BaZr3B4S13 (P312, No. 149), F_S | ML-r²SCAN with HSE06 band edges (remark: further charges may be stable) | (+1/0) donor level above the valence band: 2.13 eV
SrAgSb (I-42d, No. 122), Ag_i | ML-HSE06 hybrid DFT (remark: further charges may be stable) | (+1/0) donor level above the valence band: 0.45 eV
Cd2ZnSe2S (Cmc2_1, No. 36), Al_Zn | ML-r²SCAN+rVV10 with HSE06 band edges (remark: further charges may be stable) | (+1/0) donor level above the valence band: 2.01 eV
BaB2Se6 (Cmce, No. 64), Bi_Se | ML-HSE06 hybrid DFT (remark: further charges may be stable) | (+1/0) donor level above the valence band: 0.99 eV
Ba2Na6Hf4S13 (Pnma, No. 62), Cl_S | ML-DD-RSH-CAM (remark: further charges may be stable) | (+1/0) donor level above the valence band: 2.92 eV
CdZn7Se8 (F-43m, No. 216), In_Cd | ML-r²SCAN with HSE06 band edges (remark: further charges may be stable) | (+1/0) donor level above the valence band: 2.18 eV
ThO2 (P4_2/mnm, No. 136), N_O | ML-r²SCAN with HSE06 band edges (remark: further charges may be stable) | (+1/0) donor level above the valence band: 1.50 eV
Na2PtH6 (Fm-3m, No. 225), Nd_Na | ML-r²SCAN with HSE06 band edges (remark: further charges may be stable; 4f levels left out) | (+1/0) donor level above the valence band: 4.25 eV